Output of a DFT surrogate for materials that may not exist:

Pt(111)/litharge-structured SnO(001) interface by ML-r2SCAN+rVV10 with HSE06 band edges → electron barrier -0.06 eV
Fe(110)/antifluorite-structured Li2O(110) interface by ML-r2SCAN+rVV10 with HSE06 band edges → electron barrier 3.13 eV
NiAl(110) on KCl(001) (rock salt structure) by ML-r2SCAN+rVV10 with HSE06 band edges → electron barrier 3.65 eV
Re(0001) on WO3(010) (monoclinic tungsten trioxide structure) by ML-r2SCAN+rVV10 with HSE06 band edges → electron barrier -0.02 eV
Ni(001)/rhombohedral oxyfluoride-structured YOF(0001) interface by ML-r2SCAN+rVV10 with HSE06 band edges → electron barrier 2.98 eV
V(110)/rhombohedral trifluoride-structured AlF3(01−12) interface by ML-r2SCAN+rVV10 with HSE06 band edges → electron barrier 3.09 eV
Au(111) on TiO2-ended SrTiO3(001) (cubic perovskite structure) by ML-r2SCAN+rVV10 with HSE06 band edges → electron barrier 0.87 eV
Pt(001)/TiO2(101) (anatase type) interface by ML-r2SCAN+rVV10 with HSE06 band edges → electron barrier 0.53 eV
La(111)/Zr-terminated orthorhombic perovskite-structured SrZrO3(101) interface by ML-r2SCAN+rVV10 with HSE06 band edges → electron barrier 0.73 eV
Ba(110)/β-YF3-structured YF3(001) interface by ML-r2SCAN+rVV10 with HSE06 band edges → electron barrier 2.21 eV
Ir(111)/orthorhombic perovskite-structured CaTiO3(001) interface by ML-r2SCAN+rVV10 with HSE06 band edges → electron barrier 0.57 eV
Ni(001)/rock salt-structured MgO(001) interface by ML-r2SCAN+rVV10 with HSE06 band edges → electron barrier 3.38 eV